Values estimated by a neural network for materials that may not exist (not simulated directly).

crystal	space group	case	functional	remark	result
Al<sub>0.51</sub>Sc<sub>0.42</sub>Zr<sub>0.07</sub>O<sub>1.535</sub> glass	-	-	ML-r2SCAN+rVV10	a learned potential made the glass	density 3.64 g/cm³
Ca1 O2 Sn1	R-3m	neutral O vacancy defect (Vac<sub>O</sub>), oxygen chemical potential at its upper limit	ML-DFT-r2SCAN	-	formation energy 4.75 eV
Zr6Sc6In2GaC10	P-1	-	ML-DFT-r2SCAN	-	resistivity at 300 K 36.9 μΩ cm
amorphous In45Zn31Sn24 oxide	-	-	ML-r2SCAN+rVV10	a learned potential made the glass	density 6.53 g/cm³
Si(001)/YNi interface, with segregated B	-	-	ML-DFT-r2SCAN	-	interface energy -0.59 J/m²
Co5 Ni1	C2/m	(11-1)-oriented surface	ML-DFT-r2SCAN	-	surface energy 2.60 J/m²
Ge<sub>10</sub>Sb<sub>14</sub>Se<sub>19</sub>Te<sub>57</sub> glass	-	-	ML-r2SCAN+D3	a learned potential made the glass	formation energy 0.00 eV/atom
Ba2 Fr1 Nb3 O10	P4/mmm	-	ML-DFT-r2SCAN	-	formation energy -3.04 eV per atom
CaZr2TeO8	Cmmm	N on O's site, in the growth that favours it most	ML-r2SCAN with HSE06 band edges	further charges may be stable	formation energy with Fermi level in mid gap 4.41 eV
Ag4 Ca1 In1	Immm	-	ML-DFT-PBEsol	-	resistivity at 300 K 12.7 μΩ cm
HfZrO<sub>4</sub>(001) (P-1) [baddeleyite (001)]/PbSe(110) (Fm-3m)	-	-	ML-r2SCAN+rVV10 with HSE06 band edges	-	valence offset (film less substrate) -3.14 eV
interface of InGaSb (In fraction 0.0625) with In<sub>0.4375</sub>Al<sub>0.5625</sub>As<sub>0.5</sub>Sb<sub>0.5</sub> on GaSb(110)	-	-	ML-HSE06+SOC	this method failed a lab check	electron barrier from the first layer into the second 0.01 eV
Pt(100) (Fm-3m)/Cu<sub>2</sub>CdGeTe<sub>4</sub>(001) (I-42m)	-	-	ML-r2SCAN+rVV10	this method failed a lab check	work of separation 2.24 J/m²
Al<sub>0.84</sub>La<sub>0.16</sub>O<sub>1.5</sub> glass	-	-	ML-DFT-r2SCAN	a learned potential made the glass	formation energy -3.24 eV/atom
Ba1 Cu2 Sr1	P-3m1	-	ML-r2SCAN, quasi-harmonic to first order	-	mean linear thermal expansion at 300 K by r2SCAN 18.2 10⁻⁶/K
Te<sub>85</sub>Zn<sub>15</sub> glass	-	-	ML-r2SCAN+rVV10	a learned potential made the glass	density 5.64 g/cm³
V3S	P42/nbc	S and V on each other's sites, charge: 0	ML-DFT-r2SCAN	-	energy to exchange two nearby atoms 3.25 eV
2L-CaHGe<sub>3</sub>	-	-	ML-r2SCAN+rVV10	this method failed a lab check	work of separation 0.361 J/m²
Y3Al7Ga2Sb12	P-43m	-	ML-r2SCAN+rVV10	-	mean lattice thermal conductivity with one isotope of each element at 300 K by the Boltzmann equation in r2SCAN 4.0 W/(m K)
FeIr on amorphous Al2O3	-	-	ML-DFT-r2SCAN	a learned potential made the glass	unrelaxed work of separation 1.69 J/m²
a-SiO<sub>2</sub>–AlIn interface	-	-	ML-DFT-r2SCAN	a learned potential made the glass; this method failed a lab check	effective work function 3.98 eV
Re2 S3 Se1	P-1	S interstitial (S<sub>i</sub>)	ML-DFT-HSE06	further charges may be stable	transition level above valence band (+1/0) 0.18 eV
B2 Ni1 Rh3	C2/m	-	ML-DFT-r2SCAN	-	shear modulus 79 GPa
MgMn3C	P4mm	-	ML-DFT-PBEsol	-	resistivity at 300 K 62 μΩ cm
Hg1 Mg3 Te4	I-42m	(100)-oriented surface	an ML model of the study of adsorption in HSE06+D4 (starting from r2SCAN's structures)	-	adsorption energy of H by HSE06+D4 1.32 eV
interface of β-(Al<sub>0.25</sub>Ga<sub>0.75</sub>)<sub>2</sub>O<sub>3</sub> with β-(In<sub>0.25</sub>Ga<sub>0.75</sub>)<sub>2</sub>O<sub>3</sub> on β-Al<sub>0.5</sub>Ga<sub>1.5</sub>O<sub>3</sub>(010)	-	-	an ML model of a dielectric-dependent hybrid+SOC	this method failed a lab check	electron barrier from the first layer into the second -1.04 eV
La1 Si3	R-3m	(10-14)-oriented surface	ML-DFT-r2SCAN	-	surface energy 0.69 J/m²
Re1 S3 Se3 V1 W1	C2/c	-	ML-G0W0 with spin-orbit coupling	-	estimated band gap 0.99 eV
Ba8 O32 Ra7 Sr1	C2/m	-	ML-r2SCAN+rVV10	-	mean electron effective mass 0.82 electron masses
In0.0625Ga0.9375As/Al0.1875Ga0.8125As on InP(001)	-	-	ML-HSE06+SOC	this method failed a lab check	hole barrier from the first layer into the second 0.09 eV
O4 Se1 Zn1	F-43m	(110)-oriented surface	ML-DFT-r2SCAN	-	ionization potential 8.39 eV
bilayer LuBiTe3	-	-	ML-r2SCAN+rVV10	this method failed a lab check	work of separation 0.283 J/m²